Machine-learning estimates for possibly hypothetical materials (not calculations):

ML-r2SCAN meta-GGA run on amorphous Zn46Ga28In21Sn5 oxide (remark: a learned potential made the glass) finished: static dielectric constant = 13.5
ML-r2SCAN+rVV10 run on C36H12F4N4 (space group P-1) finished: mean electron mass = 2.70 electron masses